Approximate values from a learned model for known or invented materials (not calculations)

Crystal, Theory, Φ(film) − Φ(substrate) [eV]
AuHg(110) (Pm-3m) with a body-centered cubic Na(110) overlayer, ML-r2SCAN+rVV10, -1.9